Estimated by a model fitted to DFT

Crystal, Functional, Remark, Work of separation [J/m²]
Zr(0001) on YPO4(100) (zircon structure), surrogate r2SCAN+rVV10, this method failed a lab check: a work of adhesion's change between two substrates, 1.46
film of VTc(100) on PtS(001), surrogate r2SCAN+rVV10, this method failed a lab check: work of separation, 4.37
C2/m As2Te3(001) on P21/m HfSe3(101), surrogate r2SCAN+rVV10, -, 0.33
film of Co2Al9(001) on PtGe2(110), surrogate r2SCAN+rVV10, -, 2.25
film of Au(111) on IrGe(001), surrogate r2SCAN+rVV10, -, 2.19
film of PbF2(110) on Ca3WO6(10-1), surrogate r2SCAN+rVV10, -, 1.49
film of AlTi4N3(0001) on Ag(111), surrogate r2SCAN+rVV10, -, 3.62
film of V(110) on K3Sb(0001), surrogate r2SCAN+rVV10, this method failed a lab check: work of separation, 0.92
film of Pd2Si(11-21) on ScAl3(111), surrogate r2SCAN+rVV10, -, 2.91
Pnma Pt2Ge3(001) on P6/mmm LaZn5(10-10), surrogate r2SCAN+rVV10, -, 2.46
Fm-3m ThP(100) on I4/mmm TiGa3(001), surrogate r2SCAN+rVV10, -, 1.98
P4/mbm Mo3B2(100) on C2/m CoGe(001), surrogate r2SCAN+rVV10, -, 5.18